formula & space group & system & theory & remark & result \\
\hline
O1 Se1 Tc1 & R3̄m & - & ML-HSE06 hybrid DFT & - & estimated Eg 1.18 eV \\
As1 Pd48 Zn6 & Pmm2 & (010) slab & an ML model of the study of adsorption in HSE06+D4 (starting from r2SCAN+rVV10's structures) & - & S adsorption energy (HSE06+D4) -1.93 eV \\
amorphous tungsten-aluminum-zirconium-boron (68 at.% W, 16 at.% Al, 4 at.% Zr and 12 at.% B) & - & - & ML-r2SCAN meta-GGA & a learned potential made the glass & formation energy per atom 0.20 eV atom⁻¹ \\
Ac2 Mn2 O3 S2 & I4/mmm & - & ML-r2SCAN meta-GGA & - & hole effective mass 2.85 m_e \\
GeO₂ (germanium oxide) & Pbcn & Cu interstitial (Cuᵢ), at the chemical potential limit most favorable to the defect & ML-r2SCAN with HSE06 band edges & further charges may be stable & defect formation energy at mid-gap 3.04 eV \\
monolayer WSi2N4 on NbN(100) & - & - & ML-r2SCAN+rVV10 & - & work per unit area to rigidly separate the interface 0.57 J/m² \\
amorphous Ga62Sr38 oxide & - & - & ML-r2SCAN meta-GGA & a learned potential made the glass & formation energy per atom -2.56 eV atom⁻¹ \\
amorphous SiO2/HfO2 with an oxide layer of 75% Sc and 25% Al & - & - & ML-r2SCAN meta-GGA & a learned potential made the glass; this method failed a lab check; the HfO2 is largely crystalline & ΔVT -0.073 V \\
amorphous tungsten-arsenic-selenium (11 at.% W, 45 at.% As and 44 at.% Se) & - & - & ML-r2SCAN meta-GGA & a learned potential made the glass & ε(0) 12.4 \\
amorphous Ge₂₆.₈Y₇.₃Sc₄.₂O₄₃.₂N₁₈.₅ & - & - & an ML model of a learned potential & - & mass density ρm 4.29 g/cm3 \\
Ba1 S5 Sc2 Zn1 & I4/mcm & antisite Sc on the Zn sublattice (Sc_Zn) & ML-HSE06 hybrid DFT & further charges may be stable & (+/0) level relative to the valence band maximum 2.02 eV \\
YNi2Al & P63/mmc & (10-12) surface & ML-r2SCAN meta-GGA & - & vacuum work function 3.66 eV \\
ordered Hg₀.₅Zn₀.₅S & Pmn2₁ & Li on the Zn site (Li_Zn) & ML-r2SCAN with HSE06 band edges & further charges may be stable & (0/-) level relative to the valence band maximum 0.03 eV \\
amorphous Al₂O₃ with a crystalline WTa metal gate & - & - & ML-r2SCAN meta-GGA & a learned potential made the glass & unrelaxed Wad 3.06 J/m² \\
Nb6InTi & Pm-3 & (210) surface & ML-r2SCAN meta-GGA & - & vacuum work function 4.02 eV \\
Cu1 S2 Y1 & Pnma & Mg on the Cu site (Mg_Cu) & ML-r2SCAN with HSE06 band edges & further charges may be stable & (0/-) level relative to the valence band maximum 2.66 eV \\
CsLi3TiSe4 & P21/m & - & ML-HSEsol & - & ΔEf -1.39 eV atom⁻¹ \\
Sc3GaC & Pm-3m & - & ML-r2SCAN, quasi-harmonic to first order & - & direction-averaged linear expansion coefficient αL(300 K) computed with the r2SCAN functional 7.9 10⁻⁶/K \\
Ba2 Cr1 O6 U1 & Fm3̄m & for T = 300 K & ML-r2SCAN+U & - & lattice thermal conductivity κ_pure of isotopically pure material 8.4 W/mK \\
B1 Be1 Ta1 & P6₃/mmc & (101̄0) slab & an ML model of the study of adsorption in HSE06 (starting from r2SCAN's structures) & - & hybrid-DFT (HSE06) adsorption energy for *H -1.29 eV \\
CuAu (101) deposited on CuAlO₂ (011̄2) & - & - & ML-r2SCAN+rVV10 with HSE06 band edges & - & Schottky barrier height for electrons 1.82 eV \\
amorphous germanium-tellurium-selenium (27 at.% Ge, 27 at.% Te and 46 at.% Se) & - & - & ML-r2SCAN+rVV10 & a learned potential made the glass & E 16.4 GPa \\
O4 S1 Ti1 & P2₁2₁2₁ & - & ML-r2SCAN+U & - & estimated Eg 2.25 eV \\
Ac2 Hf1 N2 Se2 & P4/mmm & - & ML-r2SCAN meta-GGA & - & conduction-band effective mass 0.31 m_e \\